# Machine-learning estimates for known or invented materials (not calculations)

Compound; Theory; Free energy of grain boundary segregation [eV]
zinc in tantalum at 700 K; ML-r²SCAN; -0.81
gold in titanium at 650 K; ML-r²SCAN; -0.34